# Learned estimates of DFT results for real and hypothetical materials (not simulated directly)

[ML-HSE06 hybrid DFT] Bi4Nb2O11 (space group P-1): formation energy from the elements = -1.83 eV/atom
[ML-r²SCAN+rVV10] H16C17 (space group P-62m): formation energy from the elements = 0.03 eV/atom
[ML-r2SCAN meta-GGA] Hf6Pb3C4 (space group P63/mmc): formation energy from the elements = -0.78 eV/atom
[ML-r2SCAN meta-GGA] Dy7Ta14InCo21Pt (space group P6/mmm): formation energy from the elements = -0.22 eV/atom
[ML-r²SCAN+rVV10] C36H30As2Cl2O4Pd (space group P-1): formation energy from the elements = -0.10 eV/atom
[ML-DFT (PBEsol)] CaRuRhSi2 (space group Cmmm): formation energy from the elements = -0.86 eV/atom
[ML-r2SCAN meta-GGA] Cs3Li11Ac6TaO18 (space group P-1): formation energy from the elements = -2.63 eV/atom
[ML-r²SCAN+rVV10] ordered YSe0.75S0.25 (space group Cmmm): formation energy from the elements = -2.13 eV/atom
[ML-r2SCAN meta-GGA] InMo2O6 (space group P42/mnm): formation energy from the elements = -1.99 eV/atom
[ML-r²SCAN+rVV10] AsI (space group C2/m): formation energy from the elements = -0.09 eV/atom
[ML-r²SCAN+rVV10] ordered RbBa0.5Ca0.5Br3 (space group P21/c): formation energy from the elements = -2.25 eV/atom
[ML-r²SCAN+U] Mg5O6 (space group C2/m): formation energy from the elements = -2.71 eV/atom
[ML-r2SCAN meta-GGA] ZrRhPd (space group Cm): formation energy from the elements = -0.80 eV/atom
[ML-r²SCANh] Sr3TiTa4O15 (space group Pc): formation energy from the elements = -3.34 eV/atom
[ML-r2SCAN meta-GGA] V4GeTe7Se (space group I-4m2): formation energy from the elements = -0.45 eV/atom
[ML-r²SCAN+rVV10] BeSc2Bi9 (space group P4/mmm): formation energy from the elements = -0.12 eV/atom